Surrogate-model predictions for possibly hypothetical materials (not first-principles results).

When MgPd on Cd2SeTe(001) is calculated with ML-DFT (r2SCAN), the interfacial energy per unit area (γ_int) is 0.27 J/m².